crystal  symmetry  method  remark  result
Sr4ScVFe16B18  P-4m2  ML-r²SCAN  -  heat of formation -0.2 eV/atom
largely disordered HfPb/HfO2 gate stack  -  ML-r²SCAN  a learned potential made the glass  W_sep (unrelaxed) 2.1 J/m2
Ag9As4Pd3Se16  I-42m  ML-r²SCAN  -  room-temperature resistivity 152 micro-ohm cm
cubic SrSe(100) on a tetragonal Si3Ge(210) [diamond structure (310)] substrate  -  ML-r²SCAN+rVV10 with HSE06 band edges  -  valence band discontinuity ΔEv (positive if higher in SrSe) -1.6 eV
Im-3m Ta(100) on Pmc21 AlGaN2(100) [wurtzite (11-20)]  -  ML-r²SCAN+rVV10 with HSE06 band edges  this method failed a lab check  n-type Schottky barrier height 1.6 eV
YFe4Al2 (201)  Pnnm  ML-r²SCAN  -  work function 3.9 eV
Ba0.5Sr0.5ZrO3/La0.5Y0.5LuO3 heterostructure (substrate: LaScO3(001))  -  an ML model of a dielectric-dependent hybrid+SOC  this method failed a lab check  valence band discontinuity ΔEv (positive if higher in Ba0.5Sr0.5ZrO3) -1.0 eV
CuGaO3  R3m  ML-r²SCAN+U  -  estimated bandgap 0.4 eV